Estimated by a model fitted to DFT

ML-predicted HSE06 run on wurtzite ZnO [P63mc], first-neighbour pair formed by one P atom in place of a host Zn atom and one Mg atom in place of a host Zn atom finished: neutral binding energy = 0.12 eV
ML-HSE06 run on MgO [Fm-3m], Cl on O's site next to P on O's site finished: binding energy evaluated at the conduction band's bottom = 0.59 eV
estimated r2SCAN run on α-Al2O3, vacancy-assisted C on O sites (with V_O) with charge +2 finished: migration energy = 2.69 eV
ML-predicted HSE06 run on monoclinic ZrO2, one O atom in an interstitial position next to Y substituting for Zr (remark: shallow levels aren't counted) finished: ε(+2/+1) above the valence band maximum = 0.43 eV
estimated HSE06 run on monoclinic HfO2, I on O's site next to a vacancy of O finished: neutral-state association energy = 1.31 eV
ML-predicted HSE06 run on β-Si3N4, nearest-neighbour configuration of Fe at a site normally held by Si and Na at a site normally held by Si finished: binding energy (positive if they attract) (Fermi level at the valence band's top) = 0.65 eV
ML-predicted HSE06 run on monoclinic Ga2O3, single C atom replacing O directly beside an empty Ga lattice site (remark: shallow levels aren't counted) finished: +3/+1 thermodynamic level (from VBM) = 2.51 eV
ML-predicted HSE06 run on zinc-blende GaP, Re_int carrying total charge +1 finished: rate-limiting migration barrier = 1.19 eV